A fitted model's guesses for known or invented materials

Formula	Symmetry	Method	Cohesive energy of the solid [eV atom⁻¹]
Sr₈Zn₄Si₄Te₁₅S₅	P3̄1c	ML-r²SCAN	3.67